A fitted model's guesses for possibly hypothetical materials

We ran ML-HSE06 on a Vac_Ho center in BaHo2NiO5 (space group Immm, #71) (remark: further charges may be stable; 4f levels left out) and found that its acceptor ionization energy (0/-1) is 0.61 eV.
When a N_O center in Mg2HfO4 (space group C2/m, #12) is calculated with ML-r²SCAN with HSE06 band edges (remark: further charges may be stable), the acceptor ionization energy (0/-1) is 2.32 eV.
When interstitial O in AgTa2O6 (space group C2/m) is calculated with ML-r²SCAN with HSE06 band edges (remark: further charges may be stable), the acceptor ionization energy (0/-1) is 1.33 eV.
When a Mg_La center in La3Mo4O16F (space group P-1, #2) is calculated with ML-r²SCAN with HSE06 band edges (remark: further charges may be stable), the acceptor ionization energy (0/-1) is 1.37 eV.
When an Al_Ge center in Cu2HgGeSeS3 (space group Cm, #8) is calculated with ML-HSE06 (remark: further charges may be stable), the acceptor ionization energy (0/-1) is 0.04 eV.
When an O_Te center in BaGaAlTe4 (space group P4/nbm, #125) is calculated with ML-r²SCAN+rVV10 with HSE06 band edges (remark: further charges may be stable), the acceptor ionization energy (0/-1) is 1.87 eV.
We ran ML-r²SCAN with HSE06 band edges on a Rb_Ba center in Ba4Hf3O10 (space group I4/mmm, #139) (remark: further charges may be stable) and found that its acceptor ionization energy (0/-1) is 0.76 eV.
We ran ML-HSE06 on an Au_Lu center in C-type Lu2Si2O7 (remark: further charges may be stable) and found that its acceptor ionization energy (0/-1) is 2.24 eV.
When an I_Te center in RuTe2 (space group Pnnm, #58) is calculated with ML-r²SCAN with HSE06 band edges (remark: further charges may be stable), the acceptor ionization energy (0/-1) is 0.91 eV.
We ran ML-r²SCAN with HSE06 band edges on a Li_Hg center in ordered Hg0.5Zn0.5S (space group Pmn2_1, #31) (remark: further charges may be stable) and found that its acceptor ionization energy (0/-1) is 0.03 eV.
We ran ML-r²SCAN with HSE06 band edges on N on O's site in BiSb3O9 (space group P21/m) (remark: further charges may be stable) and found that its acceptor ionization energy (0/-1) is 1.70 eV.
When F on O's site in RbZn2(HPO4)(PO4) (space group P-1) is calculated with ML-r²SCAN with HSE06 band edges (remark: further charges may be stable), the acceptor ionization energy (0/-1) is 4.00 eV.
When a C_As center in CuGa3As2Te2 (space group P-4m2, #115) is calculated with ML-r²SCAN+rVV10 with HSE06 band edges (remark: further charges may be stable), the acceptor ionization energy (0/-1) is 0.04 eV.
We ran ML-HSE06 on an Au_Zn center in ZnS (space group P6_3mc, #186) (remark: further charges may be stable) and found that its acceptor ionization energy (0/-1) is 1.09 eV.
When a N_Rb center in RbK2RhH6 (space group Fm-3m, #225) is calculated with ML-r²SCAN with HSE06 band edges (remark: further charges may be stable), the acceptor ionization energy (0/-1) is 3.28 eV.
When a N_S center in HfSnS4 (space group Cmmm, #65) is calculated with ML-HSE06 (remark: further charges may be stable), the acceptor ionization energy (0/-1) is 0.40 eV.